Estimates from a network trained on simulations for materials that may not exist (not calculations)

| crystal | space group | functional | Fermi-level density of states g(E_F) in the presence of SOC [per eV per atom] |
|---|---|---|---|
| Ru8Si7As | Pm-3m | ML-r2SCAN meta-GGA | 0.163 |
| Li2W5Ta5 | C2/m | ML-r2SCAN meta-GGA | 0.636 |
| AuNi5 | Cmmm | ML-r2SCAN meta-GGA | 1.22 |
| Pt2Ru2Ca2Ba3K2 | Immm | ML-r2SCAN meta-GGA | 0.489 |